Surrogate-model predictions

At the surrogate HSE06 hybrid DFT level, vacancy-assisted diffusion of substitutional Au on Si sites in SiC [P63mc] (4H, 1+ charge state) shows a migration barrier of 4.45 eV.
According to ML-estimated HSE06 hybrid DFT, Ta migration by the interstitial mechanism in Al2O3 [C2/m] (θ-phase, charge +5) has a migration barrier of 2.36 eV.
According to estimated r2SCAN meta-GGA, Ga migration by the vacancy mechanism in Ge [Fd-3m] (diamond-cubic, on Ge's site, paired with a vacancy of Ge, charge +1) has a migration barrier of 1.11 eV.
According to surrogate r2SCAN meta-GGA, As migration by the vacancy mechanism in W [Im-3m] (bcc, on W's site, paired with a vacancy of W) has a migration barrier of 2.08 eV.
At the ML-r2SCAN meta-GGA level, vacancy-assisted diffusion of substitutional Fe on Be sites in BeO [P63mc] (wurtzite, neutral charge state) shows a migration barrier of 2.31 eV.
According to estimated r2SCAN meta-GGA, Hf migration by the interstitial mechanism in Si2N2O [Cmc21] (orthorhombic, charge 0) has a migration barrier of 1.11 eV.
According to ML-estimated r2SCAN meta-GGA, interstitial Y (Y_i) diffusion in ZnSe [F-43m] (zinc-blende, 3+ charge state) has a migration barrier of 1.39 eV.
According to estimated r2SCAN meta-GGA, interstitial P (P_i) diffusion in MgO [Fm-3m] (rock-salt, 5+ charge state) has a migration barrier of 3.38 eV.